(113) tetragonal CuMn2Ni3 surface [P4/mmm] by ML-r2SCAN meta-GGA → electron work function 4.49 eV
KMgAsO4 [I-4], K vacancy by ML-r²SCAN with HSE06 band edges (remark: further charges may be stable) → (0/−1) thermodynamic transition level above the valence band edge 1.75 eV
(110) triclinic LaO6SeTa surface [P-1] by ML-r2SCAN meta-GGA → VBM depth below vacuum 6.88 eV
gallium-germanium-arsenic-selenium glass (28 at.% Ga, 29 at.% Ge, 4 at.% As and 39 at.% Se) by ML-r²SCAN+rVV10 (remark: a learned potential made the glass) → ΔE_f -0.28 eV/atom
a-SiO2/a-HfO2 heterostructure with a ternary oxide interlayer of 75 cation% P and 25 cation% Sc by ML-r2SCAN meta-GGA (remark: a learned potential made the glass; this method failed a lab check; the HfO2 is largely crystalline) → change in threshold voltage -0.395 V
monoclinic Au3Cu6Zn [P21/m] by ML-r2SCAN meta-GGA → bulk modulus B 152 GPa
tetragonal O4SiZn2 [I-42m] by ML-r2SCAN meta-GGA → m_e* 0.37 m_0
tetragonal Cu2GaMnS4 [I-42m] by ML-HSEsol → estimated band gap E_g 0.00 eV